ML-HSE06 gives orthorhombic magnesium cadmium neptunium oxide MgCdNp2O8 (space group Cmmm, No. 65) a high-frequency dielectric constant of 4.50.
ML-r²SCAN+rVV10 gives orthorhombic bismuth aluminum telluride BiAl3Te3 (space group Pbam, No. 55) an electron effective mass m* of 0.35 m_e.
ML-r²SCAN+rVV10 with HSE06 band edges gives GaSb(110) on top of CdZnTe2(001) [zincblende (100)] a valence band step from CdZnTe2 to GaSb of 0.58 eV.
an ML model of the study of adsorption in HSE06 (starting from r²SCAN's structures) gives the orthorhombic nickel aluminum phosphide Ni8Al2P (001) surface (space group Immm, No. 71) a hydrogen adsorption energy calculated with the HSE06 hybrid functional of -0.88 eV.